amorphous Te70Bi30 oxide
functional: ML-r²SCAN+rVV10
remark: a learned potential made the glass
mean cationic coordination number ⟨CN⟩: 4.56

52.7Bi2O3–25.9Nb2O5–21.4HfO2 glass (mol%)
functional: ML-r²SCAN+rVV10
remark: a learned potential made the glass
mean cationic coordination number ⟨CN⟩: 5.66

75.4Y2O3–24.6TiO2 glass (mol%)
functional: ML-r²SCAN+rVV10
remark: a learned potential made the glass
mean cationic coordination number ⟨CN⟩: 6.17

71.8SiO2–10.3Sc2O3–10.3P2O5–7.7Bi2O3 glass (mol%)
functional: ML-r²SCAN+rVV10
remark: a learned potential made the glass
mean cationic coordination number ⟨CN⟩: 4.32

83HfO2–17Lu2O3 glass (mol%)
functional: ML-r²SCAN+rVV10
remark: a learned potential made the glass
mean cationic coordination number ⟨CN⟩: 6.32

Al0.61Si0.39O0.295N0.933 glass
functional: ML-r²SCAN+rVV10
remark: a learned potential made the glass
mean cationic coordination number ⟨CN⟩: 4.12

Bi2O3 glass
functional: ML-r²SCAN+rVV10
remark: a learned potential made the glass
mean cationic coordination number ⟨CN⟩: 4.87

Si0.59B0.32Al0.09O0.916N0.586 glass
functional: ML-r²SCAN+rVV10
remark: a learned potential made the glass
mean cationic coordination number ⟨CN⟩: 3.64

WO0.792N1.472 glass
functional: ML-r²SCAN+rVV10
remark: a learned potential made the glass
mean cationic coordination number ⟨CN⟩: 5.09

Si0.58Hf0.26Zr0.16O1.106N0.596 glass
functional: ML-r²SCAN+rVV10
remark: a learned potential made the glass
mean cationic coordination number ⟨CN⟩: 4.79

38.7Ta2O5–54BaO–7.3Nb2O5 glass (mol%)
functional: ML-r²SCAN+rVV10
remark: a learned potential made the glass
mean cationic coordination number ⟨CN⟩: 6.45

92.5ZrO2–7.5Ga2O3 glass (mol%)
functional: ML-r²SCAN+rVV10
remark: a learned potential made the glass
mean cationic coordination number ⟨CN⟩: 6.29

Y0.88Al0.12O0.435N0.71 glass
functional: ML-r²SCAN+rVV10
remark: a learned potential made the glass
mean cationic coordination number ⟨CN⟩: 5.15

amorphous Nb61Cu34Si5 oxide
functional: ML-r²SCAN+rVV10
remark: a learned potential made the glass
mean cationic coordination number ⟨CN⟩: 5.20

amorphous Nb60Si28Ge12 oxide
functional: ML-r²SCAN+rVV10
remark: a learned potential made the glass
mean cationic coordination number ⟨CN⟩: 4.85

amorphous Zn49In36Ga15 oxide
functional: ML-r²SCAN+rVV10
remark: a learned potential made the glass
mean cationic coordination number ⟨CN⟩: 4.73

amorphous Ti67Nb21Hf12 oxide
functional: ML-r²SCAN+rVV10
remark: a learned potential made the glass
mean cationic coordination number ⟨CN⟩: 5.79

60.6GeO2–29B2O3–10.3HfO2 glass (mol%)
functional: ML-r²SCAN+rVV10
remark: a learned potential made the glass
mean cationic coordination number ⟨CN⟩: 3.76

28.2Ta2O5–38.5GeO2–23.1TiO2–10.3ZrO2 glass (mol%)
functional: ML-r²SCAN+rVV10
remark: a learned potential made the glass
mean cationic coordination number ⟨CN⟩: 5.19

31.6Ta2O5–31.6BaO–18.4TiO2–18.4ZrO2 glass (mol%)
functional: ML-r²SCAN+rVV10
remark: a learned potential made the glass
mean cationic coordination number ⟨CN⟩: 6.38

37Al2O3–63TiO2 glass (mol%)
functional: ML-r²SCAN+rVV10
remark: a learned potential made the glass
mean cationic coordination number ⟨CN⟩: 5.12

amorphous Y76Zr21Mg3 oxide
functional: ML-r²SCAN+rVV10
remark: a learned potential made the glass
mean cationic coordination number ⟨CN⟩: 6.18

86Nb2O5–14Al2O3 glass (mol%)
functional: ML-r²SCAN+rVV10
remark: a learned potential made the glass
mean cationic coordination number ⟨CN⟩: 5.36

85.7ZnO–5.8Ga2O3–8.5WO3 glass (mol%)
functional: ML-r²SCAN+rVV10
remark: a learned potential made the glass
mean cationic coordination number ⟨CN⟩: 4.31

amorphous Si67Ga33 oxynitride with 31% N
functional: ML-r²SCAN+rVV10
remark: a learned potential made the glass
mean cationic coordination number ⟨CN⟩: 4.10

amorphous Ca66Hf34 oxide
functional: ML-r²SCAN+rVV10
remark: a learned potential made the glass
mean cationic coordination number ⟨CN⟩: 5.76

38.3ZnO–31.1HfO2–26.9SnO2–3.6P2O5 glass (mol%)
functional: ML-r²SCAN+rVV10
remark: a learned potential made the glass
mean cationic coordination number ⟨CN⟩: 5.33

Si0.76Ba0.18Al0.06O0.822N0.646 glass
functional: ML-r²SCAN+rVV10
remark: a learned potential made the glass
mean cationic coordination number ⟨CN⟩: 4.66

amorphous Si74Ge26 oxide
functional: ML-r²SCAN+rVV10
remark: a learned potential made the glass
mean cationic coordination number ⟨CN⟩: 4.01

76.5SiO2–16Al2O3–7.4B2O3 glass (mol%)
functional: ML-r²SCAN+rVV10
remark: a learned potential made the glass
mean cationic coordination number ⟨CN⟩: 3.91

amorphous Si56Ni31Al13 oxide
functional: ML-r²SCAN+rVV10
remark: a learned potential made the glass
mean cationic coordination number ⟨CN⟩: 4.15

amorphous In45Sn38Zr10Ge7 oxide
functional: ML-r²SCAN+rVV10
remark: a learned potential made the glass
mean cationic coordination number ⟨CN⟩: 5.77